Estimates for ideal, clean interfaces

Nb₄AlC₃ (0001) [P6₃/mmc] with a SrMg (110) [Pm3̄m] overlayer
functional: ML-predicted r2SCAN+rVV10
work of interfacial separation: 2.22 J/m2

R-3m Bi(0001) on I4/mcm V5Si3(101)
functional: ML-predicted r2SCAN+rVV10
work of interfacial separation: 1.76 J/m2

Pt₂Ge₃ (100) [Pnma] with a Ru₂Si (100) [Pnma] overlayer
functional: ML-predicted r2SCAN+rVV10
work of interfacial separation: 4.06 J/m2

Sr (101̄1) [P6₃/mmc] with a LiPd (0001) [P6̄m2] overlayer
functional: ML-predicted r2SCAN+rVV10
work of interfacial separation: 2.41 J/m2

RuSb₂ (010) [Pnnm] with a FeCo (110) [Pm3̄m] overlayer
functional: ML-predicted r2SCAN+rVV10
remark: this method failed a lab check: work of separation
work of interfacial separation: 2.3 J/m2

KLaO₂ (101̄4) [R3̄m] with a Bi₂SiO₅ (100) [Cmc2₁] overlayer
functional: ML-predicted r2SCAN+rVV10
work of interfacial separation: 1.22 J/m2

CuAu (101) on top of RhSi (110) (FeSi structure)
functional: ML-predicted r2SCAN+rVV10
remark: this method has passed no lab check, and failed one on pairs that react
work of separation (WoS): 2.61 J/m2

CrB₄ (101) [Pnnm] with an Ir (100) [Fm3̄m] overlayer
functional: ML-predicted r2SCAN+rVV10
work of interfacial separation: 5.14 J/m2

Dy (101̄0) [P6₃/mmc] with a ZrTe (101̄1) [P6̄m2] overlayer
functional: ML-predicted r2SCAN+rVV10
work of interfacial separation: 2.06 J/m2

I4/mmm TaNi2(001) on R-3m RbLaSe2(0001)
functional: ML-predicted r2SCAN+rVV10
remark: this method failed a lab check: work of separation
work of interfacial separation: 0.34 J/m2

Y₃TaO₇ (010) [C222₁] with a Ni (100) [Fm3̄m] overlayer
functional: ML-predicted r2SCAN+rVV10
remark: this method failed a lab check: work of separation
work of interfacial separation: 1.25 J/m2

CoAl (111) [Pm3̄m] with a Nb₄O₅ (201) [P4₂/nmc] overlayer
functional: ML-predicted r2SCAN+rVV10
work of interfacial separation: 3.09 J/m2

P63/mmc Re(10-11) on Pnnm Pd2B(101)
functional: ML-predicted r2SCAN+rVV10
work of interfacial separation: 4.76 J/m2

CsGeI₃ (112̄0) [R3m] with a MgAl₂O₄ (100) [Fd3̄m] overlayer
functional: ML-predicted r2SCAN+rVV10
work of interfacial separation: 0.6 J/m2

ZnF₂ (110) [P4₂/mnm] with a LaRh (010) [Cmcm] overlayer
functional: ML-predicted r2SCAN+rVV10
remark: this method failed a lab check: work of separation
work of interfacial separation: 1.43 J/m2

Li₂Te (111) [Fm3̄m] with a CdS (111)A [F4̄3m] overlayer
functional: ML-predicted r2SCAN+rVV10
work of interfacial separation: 0.71 J/m2

K (110) on top of LiGaO₂ (010) (β-NaFeO2 structure)
functional: ML-predicted r2SCAN+rVV10
remark: this method failed a lab check: a work of adhesion's change between two substrates
work of separation (WoS): 0.72 J/m2

Mg₃Sb₂ (101̄1) [P3̄m1] with a Li (100) [Im3̄m] overlayer
functional: ML-predicted r2SCAN+rVV10
remark: this method failed a lab check: work of separation
work of interfacial separation: 1.05 J/m2

CaO₂ (001) [I4/mmm] with a TiN (100) [Fm3̄m] overlayer
functional: ML-predicted r2SCAN+rVV10
remark: this method failed a lab check: work of separation
work of interfacial separation: 1.6 J/m2

Mo (100) [Im3̄m] with a Nb₃B₂ (110) [P4/mbm] overlayer
functional: ML-predicted r2SCAN+rVV10
work of interfacial separation: 5.18 J/m2

Ti₃AlC₂ (0001) [P6₃/mmc] with a Nb₆C₅ (111̄) [C2/m] overlayer
functional: ML-predicted r2SCAN+rVV10
work of interfacial separation: 3.95 J/m2

Mo₃Ge (110) [Pm3̄n] with a MgCu₂ (110) [Fd3̄m] overlayer
functional: ML-predicted r2SCAN+rVV10
work of interfacial separation: 4.76 J/m2

ScN (100) [Fm3̄m] with a LaRh₂ (111) [Fd3̄m] overlayer
functional: ML-predicted r2SCAN+rVV10
remark: this method failed a lab check: work of separation
work of interfacial separation: 1.7 J/m2

R-3m Sb(0001) on P63/mcm Hf5Si3(10-11)
functional: ML-predicted r2SCAN+rVV10
work of interfacial separation: 1.99 J/m2